## LiBaInTe2 (R3m)
ML-HSE06 results
estimated energy gap: 1.65 eV

## Dy2InTe (Cmcm)
ML-HSE06 results
remark: 4f levels left out
estimated energy gap: 0.00 eV

## LiTlZn4Si3Ag6Se14 (P1)
ML-HSE06 results
estimated energy gap: 1.99 eV

## VScInPt (Pmmm)
ML-HSE06 results
estimated energy gap: 0.00 eV